Properties predicted by machine learning for real and hypothetical materials (not calculations)

formula & symmetry & method & shear modulus [GPa] \\
\hline
W2Cu9Ga & P4/mmm & ML-r2SCAN meta-GGA & 65 \\
Ta$_{2}$Ca$_{3}$Pt$_{3}$ & No. 6 & ML-r2SCAN meta-GGA & 34.6 \\
Ba$_{2}$Be$_{2}$HfO$_{6}$ & No. 166 & ML-r2SCAN meta-GGA & 55 \\
GeSb$_{5}$Te$_{2}$ & No. 139 & ML-r²SCAN+rVV10 & 19.0 \\